# Surrogate-model predictions for materials that may not exist

Calculations on Ti6Fe3Ag3IBr (R3m) with ML-r2SCAN+rVV10 yield a spin polarisation of current of 16 %.
Calculations on orthorhombic HfMn₁₀Ge₂ (No. 63) with ML-r²SCAN yield a spin polarisation of current of 2 %.
Calculations on tetragonal PtAlCrO₆ (No. 102) with ML-r²SCAN yield a spin polarisation of current of 100 %.
Calculations on monoclinic Mg₃ZnCo₂Si₃ (No. 3) with ML-r²SCAN yield a spin polarisation of current of 23 %.
Calculations on Mn2Te2S (R3) with ML-r2SCAN+rVV10 yield a spin polarisation of current of 99 %.
With ML-r²SCAN, we obtain for monoclinic La₈Co₂In₃ (No. 12) a spin polarisation of current of 1 %.
Calculations on tetragonal Ti₁₅CdFe₂Rh₉ (No. 141) with ML-r²SCAN yield a spin polarisation of current of 5 %.
Calculations on Sr2Cu6As5 (I4/mmm) with ML-r²SCAN yield a spin polarisation of current of 9 %.
With ML-r²SCAN, we obtain for monoclinic Fe₂Au₃ (No. 12) a spin polarisation of current of 64 %.
With ML-r2SCAN+rVV10, we obtain for hexagonal ZrNiAs (No. 187) a spin polarisation of current of 12 %.
With ML-r²SCAN, we obtain for rhombohedral AgRu₃ (No. 166) a spin polarisation of current of 4 %.
With ML-r²SCAN, we obtain for cubic W₃Mn₃N (No. 227) a spin polarisation of current of -7 %.
With ML-r²SCAN, we obtain for cubic Mg₃Zr₉Co₈ (No. 225) a spin polarisation of current of 15 %.
With ML-r²SCAN, we obtain for Ti6Mo6Pt (P-3m1) a spin polarisation of current of 5 %.
With ML-r2SCAN+U, we obtain for Sr4RhMnO8 (Cmmm) a spin polarisation of current of -83 %.
With ML-r²SCAN, we obtain for tetragonal Ni₁₂Ga₃Sn (No. 123) a spin polarisation of current of 16 %.
Calculations on CeHo9Co15Ge16 (I4/mcm) with ML-r²SCAN (remark: 4f moments left out) yield a spin polarisation of current of 13 %.
Calculations on cubic Ru₇RhSi₈ (No. 221) with ML-r²SCAN yield a spin polarisation of current of 15 %.
With ML-r²SCAN, we obtain for rhombohedral Cu₂RuO₃ (No. 166) a spin polarisation of current of -86 %.
Calculations on Rb4UPu3S8 (Cmmm) with ML-r2SCAN+rVV10 yield a spin polarisation of current of 100 %.
With ML-r²SCAN, we obtain for tetragonal MnZn₄ (No. 87) a spin polarisation of current of 48 %.
With ML-r2SCAN+rVV10, we obtain for Tm6CoSb2 (P-62m) (remark: 4f moments left out) a spin polarisation of current of 47 %.
Calculations on orthorhombic MoCrNiCu (No. 47) with ML-r²SCAN yield a spin polarisation of current of -14 %.
Calculations on tetragonal TiTaCrRu (No. 99) with ML-r²SCAN yield a spin polarisation of current of -34 %.
Calculations on tetragonal Zn₅Ni₆Sn₄Ir₃ (No. 139) with ML-r²SCAN yield a spin polarisation of current of 20 %.
With ML-r2SCAN+rVV10, we obtain for rhombohedral ZrCrCoTe₄ (No. 166) a spin polarisation of current of 21 %.
Calculations on tetragonal BiNi₂Al₂ (No. 139) with ML-r²SCAN yield a spin polarisation of current of 13 %.
Calculations on orthorhombic BaCo₂F₇ (No. 65) with ML-r²SCAN yield a spin polarisation of current of -26 %.
With ML-r²SCAN, we obtain for monoclinic Eu₂YHfO₆ (No. 14) a spin polarisation of current of 100 %.
With ML-r²SCAN, we obtain for monoclinic Gd₂PtGe₂ (No. 12) a spin polarisation of current of 11 %.
Calculations on cubic VSc₁₂ (No. 204) with ML-r²SCAN yield a spin polarisation of current of 3 %.
Calculations on SrCa3Ni8 (R3m) with ML-r²SCAN yield a spin polarisation of current of 5 %.